Machine-learning estimates, not calculations

Calculations on a nearest-neighbor pair of an extra, interstitial Li atom and a F_O substitution in baddeleyite-type HfO2 with ML-HSE06 yield a binding energy (positive if they attract) (F_O(+1) + Li_i(+1) → F_O–Li_i(+2)) of -0.19 eV.

Calculations on Mo on Si's site next to a vacancy of C in 4H-SiC with ML-HSE06 yield a binding energy (attraction positive) for Mo_Si(-1) + v_C(0) → Mo_Si–v_C(-1) of 3.59 eV.